Within ML-r2SCAN, monoclinic Pd3Ni5 in P2/c is found to have a formation energy from the elements of 0.1 eV per atom. orthorhombic TaNa3Se2S2 in Fmm2 was studied in ML-HSE06+D3, where its formation energy from the elements equals -1.2 eV per atom. Within ML-r2SCAN+rVV10, monoclinic Ge22H36N6CrO2S4 in C2/c is found to have a formation energy from the elements of -0.2 eV per atom. Within ML-r2SCAN, orthorhombic V2SnO7 in P212121 is found to have a formation energy from the elements of -2.3 eV per atom. tetragonal Zn3CeY2 in P4/mmm was studied in ML-r2SCAN, where its formation energy from the elements equals -0.3 eV per atom. Within ML-r2SCAN+rVV10, orthorhombic AgSr2Se in Cmcm is found to have a formation energy from the elements of -1.2 eV per atom. orthorhombic NiSr2F6 in Pbca was studied in ML-r2SCAN+U, where its formation energy from the elements equals -3.6 eV per atom. Within ML-r2SCAN+rVV10, InTi3Se6 in P-3m1 is found to have a formation energy from the elements of -1.2 eV per atom. Within ML-r2SCAN, orthorhombic PtAgCu2 in Imm2 is found to have a formation energy from the elements of -0.1 eV per atom. Within ML-r2SCAN, orthorhombic Pt9GeS10 in C2221 is found to have a formation energy from the elements of -0.5 eV per atom. orthorhombic Ga9Mn3Dy2 in Cmcm was studied in ML-r2SCAN, where its formation energy from the elements equals -0.4 eV per atom. Within ML-r2SCAN+U+rVV10, triclinic Rb2HPO4 in P1 is found to have a formation energy from the elements of -2.2 eV per atom. Within ML-r2SCAN, orthorhombic GaAg4Ge in Imma is found to have a formation energy from the elements of 0.1 eV per atom. trigonal Zr7Se12 in P-31m was studied in ML-rev-vdW-DF2, where its formation energy from the elements equals -1.4 eV per atom. Within ML-r2SCAN, Y3Nb3Ga in I-42m is found to have a formation energy from the elements of -0.1 eV per atom. orthorhombic CuBa2As3 in Fmmm was studied in ML-r2SCAN+rVV10, where its formation energy from the elements equals -0.9 eV per atom.